# ML estimates (not simulated directly)

Calculations on La$_{2}$MnO$_{2}$Se$_{2}$ (space group Cmc2$_{1}$) with ML-G0W0 with spin-orbit coupling yield a predicted band gap of 3.0 eV. With ML-HSE06, we obtain for B$_{2}$Cu$_{5}$Ni$_{3}$O$_{11}$ (space group P2$_{1}$) a predicted band gap of 2.8 eV. Calculations on Mg7Cd8ZnTe8S8 (space group P1) with ML-HSEsol yield a predicted band gap of 2.2 eV. With ML-HSE06, we obtain for C$_{2}$CrK$_{2}$O$_{6}$ (space group R$\bar{3}$m) a predicted band gap of 3.6 eV. Calculations on As$_{4}$Cu$_{6}$K$_{4}$Mg$_{2}$S$_{13}$ (space group I$\bar{4}$2m) with ML-HSE06 yield a predicted band gap of 2.5 eV. Calculations on CoLu$_{4}$S$_{2}$ (space group P6$_{3}$/mmc) with ML-HSE06 yield a predicted band gap of 0.0 eV. Calculations on Cl$_{7}$CoLi$_{4}$Rb (space group P$\bar{1}$) with ML-HSE06 yield a predicted band gap of 4.5 eV. Calculations on KLi$_{6}$O$_{6}$Sb (space group R$\bar{3}$m) with ML-HSE06 yield a predicted band gap of 5.1 eV. Calculations on TlB12H13Br2N2F2 (space group P21/m) with ML-HSE06 yield a predicted band gap of 5.0 eV. With ML-GW (G₀W₀@r2SCAN), we obtain for CdCl2 (space group P-3m1) a predicted band gap of 6.2 eV. With ML-HSE06, we obtain for Au$_{2}$BeCuTe$_{4}$ (space group I$\bar{4}$2m) a predicted band gap of 0.0 eV. Calculations on CdGa$_{2}$Se$_{3}$ (space group Pmma) with ML-G0W0 with spin-orbit coupling yield a predicted band gap of 1.9 eV.